triclinic In5Os(BO3)6(1-10) surface in P-1 / ML-RPBE / E_ad of O using RPBE: 1.61 eV
In2ZnPdO6 in R-3, (01-12) surface / ML-r2SCAN / meta-GGA (r2SCAN) adsorption energy for *O: 2.97 eV
tetragonal LaNiN(001) surface in P42/mmc / ML-RPBE / RPBE adsorption energy of CO: -1.42 eV
orthorhombic HoMoC2(110) surface in Pnma / ML-r2SCAN / adsorption energy of OH calculated with the r²SCAN functional: -2.30 eV
cubic CoNi2Cu(310) surface in I-43m / ML-BEEF-vdW, on RPBE's structures / energy of adsorption E_ad of hydrogen at the BEEF-vdW level: -0.42 eV
orthorhombic Pt9In2Bi(100) surface in Pbam / an ML model of the study of adsorption in HSE06 (starting from r2SCAN's structures) / E_ads(H) from HSE06: -0.75 eV
YHf3N4 in R-3m, (01-12) surface / an ML model of the study of adsorption in HSE06 (starting from r2SCAN's structures) / E_ads(H) from HSE06: -0.89 eV
Ti2PtBN in R-3m, (13-41) surface / ML-r2SCAN / meta-GGA (r2SCAN) adsorption energy for *Cl: -2.11 eV
Li5Mg in Amm2, (001) surface / ML-r2SCAN / adsorption energy of OOH calculated with the r²SCAN functional: 1.59 eV
rhombohedral Ir3Ge8(02-21) surface in R-3 / ML-r2SCAN / meta-GGA (r2SCAN) adsorption energy for *H: -0.37 eV
Sc4Ta2C5 in C2/m, (131) surface / ML-BEEF-vdW, on RPBE's structures / energy of adsorption E_ad of hydrogen at the BEEF-vdW level: -0.95 eV
Ta10NbMn17S48 in C2/m, (010) surface / ML-r2SCAN / meta-GGA (r2SCAN) adsorption energy for *F: -0.99 eV
rhombohedral MnFeCo3Si(0001) surface in R-3m / ML-r2SCAN / adsorption energy of OOH calculated with the r²SCAN functional: 2.70 eV
tetragonal BaPdSn3(112) surface in I4mm / ML-RPBE / E_ad of Cl using RPBE: -1.24 eV
hexagonal LiZrTiVC2S2(11-20) surface in P63mc / ML-RPBE / E_ad of H using RPBE: -0.49 eV
Tl6CdHg2 in P4mm, (105) surface / ML-RPBE / E_ad of O using RPBE: 1.14 eV
tetragonal Mg2HfIr5B2(110) surface in P4/mbm / ML-r2SCAN / adsorption energy of CO calculated with the r²SCAN functional: -2.27 eV
orthorhombic Ba3GaSb3(101) surface in Pnma / ML-RPBE / RPBE adsorption energy of OH: -0.84 eV
Y5Ag2In in I4/mcm, (100) surface / ML-RPBE / RPBE adsorption energy of OOH: 1.12 eV
monoclinic Pd2NiGa3(20-1) surface in Cm / ML-RPBE / E_ad of H using RPBE: 0.00 eV
tetragonal Ag3AsSe4(102) surface in I-42m / ML-RPBE / E_ad of O using RPBE: 2.03 eV
monoclinic Ga2SiO5(10-1) surface in P21/c / an ML model of the study of adsorption in HSE06 (starting from r2SCAN's structures) / E_ads(H) from HSE06: 1.11 eV
triclinic Co13Mn2(1-10) surface in P-1 / an ML model of the study of adsorption in HSE06 (starting from r2SCAN's structures) / E_ads(H) from HSE06: -0.74 eV
tetragonal Zr4ZnSi(102) surface in P4/mcc / ML-r2SCAN / meta-GGA (r2SCAN) adsorption energy for *F: -2.93 eV